Approximate values from a learned model for known or invented materials:

Task: estimate the ML-r²SCAN result for SiB2O5 (Cmmm, no. 65).
Answer: predicted spin-orbit-corrected direct band-gap energy 6.79 eV

Task: estimate the ML-r²SCAN+rVV10 result for Pt3Sn (111)/B-terminated W2B (001) (remark: this method failed a lab check).
Answer: work of adhesion W_ad (at most 2γ_metal) 3.38 J m⁻²